compound; space group; theory; surface energy per unit area [J m-2]
monoclinic Ca8CuN2 (110) surface; C2/m, No. 12; ML-r²SCAN; 0.52